Estimates, from a fitted model

# ML-estimated elastic constant C11 [GPa]; ML-estimated linear thermal expansion coefficient [×10⁻⁶ K⁻¹]; ML-estimated Debye temperature [K]
CaTa3.42Nb0.58O11: 232 4.8 396
CdH: 74 28.3 215
Mg0.99Cd0.01O (Fm-3m, cubic): 297 11.3 915
K3NaO8Sc2: 111 22.1 399
Re0.71Fe0.29: 491 7.4 386
CuNi2: 245 13.9 422
Cu0.96Au0.04: 175 16.1 331
Ba3F8MoO2: 68 17.7 259
K3LuNb2S8: 48.3 23.8 216
Cl6HoI3Mg3: 43.9 25.2 183
C3MoTi2: 564 7.5 862
BaF3K (Pm-3m, cubic): 78 23.8 283
Al0.32Hg0.48Co6.32W0.88: 271 11.0 387
Cr0.88Fe0.12: 348 9.4 574
SeF6: 8.9 35.3 152
F2: 6.3 44.1 157
Nd0.93Ho0.07: 55 13.0 161
Br6Rb2Se: 22.1 40.7 138
Ce0.25Sm0.75Te1.85: 98 15.0 201
Er0.9Mn1.1O3: 218 8.5 451
Nb2.73Fe10.27: 247 9.9 405
Al18Mg3Pd2: 126 17.2 424
MoTiV: 255 8.0 375
Nb0.83Au0.17: 276 7.7 290
Li3ZrCl7: 31.3 32.8 257
O8TiW2: 151 -8.1 336
CoNi0.4Pd0.6: 271 14.5 381
LaLiSiGe2Fe2: 172 14.3 356
GaO11ReV3: 146 8.0 390
MnRu: 287 9.7 420
LiAl0.47Hg0.53: 63 30.5 254
V0.78Cr0.22 (Im-3m): 258 8.2 397